Surrogate-model predictions

Task: estimate the surrogate HSE06 result for a nearest-neighbor pair of interstitial K and Sn substituting for Si in α-quartz SiO2 (remark: shallow levels aren't counted).
Answer: ε(+1/-1) referenced to the valence band edge 4.98 eV

Q: What does ML-HSE06 give for Ga on Ti's site next to Sr on Ti's site in rutile TiO2 (remark: shallow levels aren't counted)?
A: The -1/-3 level, VBM-referenced is 0.94 eV.

Q: What does estimated HSE06 give for the first-neighbour pair formed by an interstitial K atom and the In_Zr substitutional defect in monoclinic ZrO2 (P21/c) (remark: shallow levels aren't counted)?
A: The (+1/0) level measured from the valence band maximum is 0.4 eV.

Q: What does ML-estimated HSE06 give for Te on the O sublattice in the first coordination shell of Ge on the Sc sublattice in cubic Sc2O3 (Ia-3) (remark: shallow levels aren't counted)?
A: The transition level above valence band (-1/-3) is 5.39 eV.

Task: estimate the estimated HSE06 result for Fe at an Al site next to an Y_Al substitution in θ-Al2O3 (remark: shallow levels aren't counted).
Answer: ε(-1/-2) referenced to the valence band edge 6.39 eV

Task: estimate the ML-estimated HSE06 result for Sn substituting for Hf paired with W at a Hf site in HfO2 (Pca21) (remark: shallow levels aren't counted).
Answer: transition level above valence band (-5/-6) 5.62 eV

Q: What does ML-predicted HSE06 give for O on C's site next to interstitial Ni in 4H-SiC (remark: shallow levels aren't counted)?
A: The +2/+1 charge-state transition energy above the VBM is 1.47 eV.

Q: What does estimated HSE06 give for Ge substituting for Ga adjacent to one Fe atom in an interstitial position in zinc-blende GaSb (F-43m) (remark: shallow levels aren't counted)?
A: The +2/+1 level, VBM-referenced is 0.01 eV.